Estimates, from a fitted model

For each compound: ML-estimated E_g [eV]; ML-estimated bulk modulus [gigapascals]
Sb$_{0.86}$InAs$_{0.14}$ 0.13, 49.2
BiBr$_{0.58}$Cl$_{0.42}$O (No. 129) 2.8, 48.5
Bi$_{13}$Rb$_9$Se$_{24}$ 0.8, 33.2
CoGa$_4$O$_6$P$_2$Se$_6$ 2.6, 39.7
Co$_{0.9}$Fe$_{0.1}$Se 0.63, 69
Ca$_2$S$_{11}$SnZn$_8$ 2.8, 59
Fe$_{0.9}$Ba$_{0.1}$AgSe$_2$ 0.38, 36.3
Sn$_{0.8}$Co$_{0.2}$S$_2$ 1.6, 39.0
Cu$_2$Rb$_2$Se$_4$Ti 1.8, 30.2
Ca$_3$SSn 0.8, 48.3
Dy$_3$Mg$_{0.5}$SiSe$_{6.86}$S$_{0.14}$ 2.0, 63
YTm2ClO4 5.7, 102
AgAlMg$_2$Se$_4$ (No. 121) 2.8, 55
B$_4$Cs$_{19}$H$_{19}$Hg$_7$N$_4$Se$_{19}$ 2.2, 15.1
SrCa0.77Zn0.23Ge (Pnma) 0.9, 39.4
Al$_{0.1}$Ga$_{0.9}$N 3.5, 200
Tb$_{4.97}$Nd$_{0.03}$AgTe$_8$ (No. 220) 0.9, 51
InNaO$_6$Ti$_2$ (No. 166) 3.5, 138
LuO$_4$Sb (No. 141) 4.1, 159
Cs2AgBi0.57Sb0.43Br6 (Fm-3m) 2.1, 23.3
Cu1.7664Zn0.1536O0.9N0.18 1.8, 113
BaSn$_{0.96}$Ge$_{0.04}$O$_3$ 3.2, 172
Ga0.958In0.0355Al0.0039Te1.0026 1.5, 29.9
SnSb$_{0.95}$Bi$_{1.05}$Se$_4$ 0.49, 41.6
Bi$_{0.33}$O$_4$VY$_{0.67}$ 2.8, 126
ClO$_7$PPb$_2$ 4.6, 44.1
Hg$_{0.97}$Tl$_{0.03}$Cl$_2$ 4.1, 16.9
BiOI0.2Cl0.8 2.4, 48.8
Ba$_{0.4}$Ca$_{0.6}$GeO$_3$ 4.7, 84
Sc0.04In1.96Co0.92O4 2.6, 178
ErBiV2S8 (I41/amd) 1.0, 46.1
La$_2$Al$_{0.0132}$Ga$_{0.3168}$SbS$_5$ 1.9, 52